Learned estimates of DFT results for possibly hypothetical materials (not first-principles results).

crystal & symmetry & method & room-temperature resistivity [μΩ cm] \\
\hline
cubic GaN$_{3}$Zr$_{4}$ & Pm-3m, No. 221 & ML-r2SCAN & 36.2 \\
orthorhombic PtY & Cmcm, No. 63 & ML-r2SCAN & 14.4 \\
rhombohedral FeIr$_{2}$Mo & R-3, No. 148 & ML-r2SCAN & 29.9 \\
AuGe2 & Pa-3 & ML-PBEsol+SOC & 30.4 \\
tetragonal Al$_{3}$NiPt$_{2}$Sc$_{3}$ & I-4m2, No. 119 & ML-r2SCAN & 37.6 \\
cubic Ga$_{3}$Mg & Pm-3m, No. 221 & ML-r2SCAN & 7.2 \\
orthorhombic N$_{5}$Ta$_{4}$ & Cmmm, No. 65 & ML-r2SCAN & 54 \\
monoclinic Ag$_{5}$CuPtSe$_{6}$ & C2/m, No. 12 & ML-PBEsol+SOC & 93 \\
trigonal Mn$_{2}$MoTi & P-3m1, No. 164 & ML-r2SCAN & 28.9 \\
Ca3Mg2In & Cmmm & ML-r2SCAN & 19.3 \\
Zr2Ge3P & P4mm & ML-r2SCAN & 19.8 \\
orthorhombic C$_{4}$Ti$_{3}$V & Cmmm, No. 65 & ML-PBEsol & 21.0 \\